Approximate values: calculated results with some random noise added.

For B on Si's site next to S on Si's site in diamond cubic Si (Fd-3m), the relative energy of the most stable configuration found at 3.85 Å separation (q = +1, closest pair set to zero) at the approximate r2SCAN meta-GGA level of theory is about -0.13 eV.
According to approximate r2SCAN meta-GGA, the E(Ga site, 5th atomic layer of GaN) − E(main interface site) for substitutional Fe on the Al or Ga site at the Al0.25Ga0.75N/GaN(0001) heterointerface (2.85×10¹⁴ cm⁻²) equals 0.03 eV.
The approximate HSE06 hybrid DFT prediction for the binding energy E_b for (Al_Hf–F_O)⁰ formed from Al_Hf⁻ + F_O⁺ (positive if bound) of the Al_Hf-F_O associate in ordered Hf0.5Zr0.5O2 (No. 7, alloy in an ordered configuration) is about 0.32 eV.
For Cr diffusing interstitially in zirconium dioxide (ZrO2) (No. 14, monoclinic, 3+ charge state, unpaired electrons: 3), we find the approximate r2SCAN meta-GGA upper limit on E_mig for 3D diffusion to be about 2.5 eV.
The predicted CBO (second layer − the first layer) for Hg0.5Cd0.5Se/Al0.375Ga0.625Sb, pseudomorphic on GaSb(110) (remark: this method failed a lab check: barrier for electrons), using approximate HSE06 + spin-orbit coupling, is 1.2 eV.
For the Ti_Si-O_i associate in 4H-silicon carbide, the metastable double acceptor level (2-/-) above E_v at the approximate HSE06 hybrid DFT level of theory is about 2.01 eV.
Within approximate HSE06 hybrid DFT, the partition energy in Si0.5Ge0.5 relative to Ge for Al in place of Ge or Si at the interface of Si0.5Ge0.5 on Ge(001) (1.55×10¹⁴ per cm²) (remark: the alloy is an ordered stand-in) comes to 0.33 eV.
[approximate r2SCAN+rVV10 with HSE06 band edges] The CBO (film − the substrate) for Pnma Ca3AsN(100) on F-43m AlAs(110) is -0.6 eV.
We report the approximate HSE06 hybrid DFT energy at the Ga site in bulk GaN relative to the main interface site for substitutional Ge on the Al or Ga site at the Al0.25Ga0.75N/GaN(0001) heterointerface (2.85×10¹⁴ cm⁻²) as about 0.0 eV.
The approximate HSE06 hybrid DFT data give the binding energy E_b for neutral pair from neutral constituents (positive if bound) for the O_C-N_i associate in 4H-silicon carbide (remark: O_C–N_i(0) can rearrange into a lower defect; O_C–N_i can rearrange into a lower defect; N_i can rearrange into a lower defect) as 3.3 eV.
